Properties predicted by machine learning (not first-principles results)

## Si1−xGex (x = 0.21875)/Ge1−xSnx (x = 0.03125) heterojunction grown on Si(110)
ML-HSE06 + SOC results
remark: this method failed a lab check
electron barrier from the first layer into the second: 0.01 eV

## germanium/Zn0.125Cd0.25Mg0.625S heterojunction grown on Si(001)
ML-HSE06 + SOC results
remark: this method failed a lab check
electron barrier from the first layer into the second: 0.00 eV

## In0.3125Ga0.6875As0.4375P0.5625/Al0.375Ga0.625As0.75Sb0.25 heterojunction grown on GaAs(001)
ML-HSE06 + SOC results
remark: this method failed a lab check
electron barrier from the first layer into the second: 0.31 eV

## AlxGa1−xAs (x = 0.1875)/GaAs1−xPx (x = 0.0625) heterojunction grown on In0.125Al0.875As(001)
ML-HSE06 + SOC results
remark: this method failed a lab check
electron barrier from the first layer into the second: -0.10 eV

## In0.125Al0.125Ga0.75As/GaP0.9375Sb0.0625 on AlP(001)
ML-HSE06 + SOC results
remark: this method failed a lab check
electron barrier from the first layer into the second: 0.13 eV

## indium antimonide/Si1−xGex (x = 0.96875) heterojunction grown on AlAs(001)
ML-HSE06 + SOC results
remark: this method failed a lab check
electron barrier from the first layer into the second: 0.31 eV

## In0.1875Al0.125Ga0.6875As/InxAl1−xP (x = 0.25) heterojunction grown on GaAs(001)
ML-HSE06 + SOC results
remark: this method failed a lab check
electron barrier from the first layer into the second: -0.01 eV

## HgxZn1−xTe (x = 0.6875)/HgxCd1−xTe (x = 0.25) heterojunction grown on CdTe(001)
ML-HSE06 + SOC results
remark: this method failed a lab check
electron barrier from the first layer into the second: 0.39 eV

## In0.75Al0.1875Ga0.0625As0.75Sb0.25/aluminum antimonide heterojunction grown on GaSb(001)
ML-HSE06 + SOC results
remark: this method failed a lab check
electron barrier from the first layer into the second: 1.10 eV

## germanium/GaP1−xSbx (x = 0.25) heterojunction grown on GaAs(001)
ML-HSE06 + SOC results
remark: this method failed a lab check
electron barrier from the first layer into the second: 0.21 eV

## In0.3125Ga0.6875As/GaP0.9375Sb0.0625 on GaAs(001)
ML-HSE06 + SOC results
remark: this method failed a lab check
electron barrier from the first layer into the second: 0.36 eV

## In0.25Ga0.75As0.625Sb0.375/InAs1−xPx (x = 0.9375) heterojunction grown on In0.5Al0.5As(001)
ML-HSE06 + SOC results
remark: this method failed a lab check
electron barrier from the first layer into the second: 0.02 eV

## AlAs1−xSbx (x = 0.0625)/AlAs1−xSbx (x = 0.625) heterojunction grown on In0.75Al0.25As(001)
ML-HSE06 + SOC results
remark: this method failed a lab check
electron barrier from the first layer into the second: 0.38 eV

## Si1−xGex (x = 0.875)/Ge1−xSnx (x = 0.03125) heterojunction grown on Si0.71875Ge0.28125(001)
ML-HSE06 + SOC results
remark: this method failed a lab check
electron barrier from the first layer into the second: 0.01 eV

## InxGa1−xAs (x = 0.8125)/In0.6875Al0.25Ga0.0625As0.9375P0.0625 heterojunction grown on InAs(001)
ML-HSE06 + SOC results
remark: this method failed a lab check
electron barrier from the first layer into the second: 0.33 eV

## In0.375Al0.625As0.4375Sb0.5625/In0.0625Al0.9375As0.1875Sb0.8125 heterojunction grown on In0.125Al0.875Sb(001)
ML-HSE06 + SOC results
remark: this method failed a lab check
electron barrier from the first layer into the second: 0.29 eV